Compound & Theory & Remark & Electron barrier [eV] \\
\hline
AlGaAs$_{2}$/amorphous DyNdO$_{3}$ interface & ML-r2SCAN with hybrid band edges & a learned potential made the glass; this method failed a lab check; 4f levels left out & 1.1 \\